Machine-learning estimates for real and hypothetical materials (not calculations).

Ba<sub>4</sub>Mg<sub>2</sub>Ti<sub>3</sub>Cu<sub>9</sub>O<sub>18</sub> (No. 229)
functional: ML-r2SCAN
imaginary part of the dielectric function at 633 nm: 1

NbCuGaFe (No. 156)
functional: ML-r2SCAN
imaginary part of the dielectric function at 633 nm: 23

LaPdCuP<sub>2</sub> (No. 119)
functional: ML-r2SCAN
imaginary part of the dielectric function at 633 nm: 16

Ni<sub>2</sub>GeAs (No. 187)
functional: ML-r2SCAN
imaginary part of the dielectric function at 633 nm: 15

UNbS (No. 129)
functional: ML-r2SCAN
imaginary part of the dielectric function at 633 nm: 20

Sc<sub>4</sub>AgNa<sub>3</sub> (No. 166)
functional: ML-r2SCAN
imaginary part of the dielectric function at 633 nm: 10

Zr<sub>2</sub>N (No. 129)
functional: ML-r2SCAN+rVV10
imaginary part of the dielectric function at 633 nm: 17

GeCu<sub>4</sub>Ag<sub>4</sub> (No. 139)
functional: ML-r2SCAN
imaginary part of the dielectric function at 633 nm: 11

Cr5Rh2Ag2 (Cmce)
functional: ML-r2SCAN
imaginary part of the dielectric function at 633 nm: 25

UCr<sub>3</sub>CuP<sub>3</sub> (No. 189)
functional: ML-r2SCAN
imaginary part of the dielectric function at 633 nm: 19

Ba<sub>6</sub>ZnSn<sub>8</sub>Au<sub>3</sub> (No. 12)
functional: ML-r2SCAN
imaginary part of the dielectric function at 633 nm: 16

ScCoAl2 (Cmcm)
functional: ML-r2SCAN
imaginary part of the dielectric function at 633 nm: 19

SrMgScCu<sub>4</sub> (No. 47)
functional: ML-r2SCAN
imaginary part of the dielectric function at 633 nm: 11

Sc<sub>4</sub>Cu<sub>3</sub>Bi<sub>8</sub> (No. 115)
functional: ML-r2SCAN+rVV10
imaginary part of the dielectric function at 633 nm: 23

Mg<sub>2</sub>Zn<sub>4</sub>Si<sub>3</sub>Au<sub>3</sub> (No. 6)
functional: ML-r2SCAN
imaginary part of the dielectric function at 633 nm: 19

Sr<sub>2</sub>NiInN (No. 11)
functional: ML-r2SCAN
imaginary part of the dielectric function at 633 nm: 8

Sr<sub>2</sub>ZrPt<sub>4</sub>Ge<sub>3</sub> (No. 65)
functional: ML-r2SCAN
imaginary part of the dielectric function at 633 nm: 14

YCuGa<sub>4</sub> (No. 63)
functional: ML-r2SCAN
imaginary part of the dielectric function at 633 nm: 31

La<sub>2</sub>NF<sub>2</sub> (No. 164)
functional: ML-r2SCAN+rVV10
imaginary part of the dielectric function at 633 nm: 2

BaCu<sub>4</sub>GeP<sub>2</sub> (No. 123)
functional: ML-r2SCAN
imaginary part of the dielectric function at 633 nm: 9

Ir<sub>2</sub>GeAg (No. 11)
functional: ML-r2SCAN
imaginary part of the dielectric function at 633 nm: 19

NiTiTe4 (P-3m1)
functional: ML-r2SCAN+rVV10
imaginary part of the dielectric function at 633 nm: 14

Zr<sub>2</sub>Mn<sub>2</sub>Si<sub>2</sub>C (No. 139)
functional: ML-r2SCAN+rVV10
imaginary part of the dielectric function at 633 nm: 20

Ca<sub>4</sub>Nb<sub>2</sub>Sb<sub>3</sub>Pt<sub>5</sub> (No. 123)
functional: ML-r2SCAN
imaginary part of the dielectric function at 633 nm: 16